Machine-learning estimates, not calculations

surrogate HSE06 run on o-HfO2 (Pca21), substitutional C on the O site as a nearest neighbour of Co at an interstitial site finished: binding energy for all-neutral constituents = 3.04 eV
ML-estimated HSE06 run on diamond-cubic Ge (Fd-3m), Al on the Ge site paired with an extra, interstitial N atom finished: reaction energy gain for Al_Ge(-1) + N_i(0) → Al_Ge–N_i(-1) = 0.61 eV
ML-predicted HSE06 run on rhombohedral LaAlO3, Zn substituting for La paired with a C atom at an interstitial site finished: equilibrium binding energy at mid-gap = 1.78 eV
surrogate HSE06 run on wurtzite AlN (P63mc), Lu on Al's site next to interstitial Cr finished: pair binding energy (Lu_Al(0) + Cr_i(+1) → Lu_Al–Cr_i(+1)) = 0.33 eV